Estimates for ideal, clean interfaces

ML-estimated r2SCAN+rVV10 predicts that a tetragonal Pb2ZrTiO6(110) [perovskite (100)]/cubic GaAs(100) junction has a separation work of 1.28 J m-2.
ML-estimated r2SCAN+rVV10 gives Pm-3m TiIr3(100) on P63/mmc V2AlC(0001) a separation work of 6.25 J m-2.